Estimates, from a fitted model

Each compound, then its ML-estimated formation enthalpy [eV atom⁻¹]
GdN2 = -1.03
Ca2O6 = -1.69
Ba8Ce2Ni3Mo3O24 = -2.79
Cu1.4Tl0.4Se = -0.21
Ca2InTeBrCl4 = -1.92
SbS = -0.27
Nb3O8 = -2.79
Gd2Co2O5 = -2.65
YV3 = 0.03
ZrSiPt2 = -1.07
Na6WO6 = -2.04
EuIrSb2 = -0.76
trigonal S0.995Se0.005 (P3_121, no. 152) = -0.02
Re2Se3O12 = -1.18
Ba17Dy16Cu8Pd4O57 = -2.84
Zn2C = 0.15
Sr3O4 = -2.72
orthorhombic BiAu3S3 (P2_12_12_1, no. 19) = -0.17
Mn3B2Se6 = -0.55
MgH4F2O2 = -1.97
Eu4Br6Te = -2.31
Rb2Ho2AgI9 = -1.44
NaAgSe = -0.68
Ag12S13As4 = -0.16